Crystal; Symmetry; Theory; Remark; Result
Ba4Ge3Co; Cmmm; ML-DFT-r2SCAN; -; compression modulus 29.2 GPa
Y2WO6; C2/c; ML-DFT-r2SCAN; -; electron effective mass 6.9 m₀
amorphous Si0.6Mg0.4O1.6 on 4H-SiC; -; ML-r2SCAN with hybrid band edges; "a learned potential made the glass; this method failed a lab check"; electron tunneling barrier 2.07 eV
amorphous Si71B10Al10Mg9 oxynitride with 46% N; -; ML-r2SCAN with HSE06's shift; "a learned potential made the glass; this method failed a lab check"; predicted Tauc optical gap 5.18 eV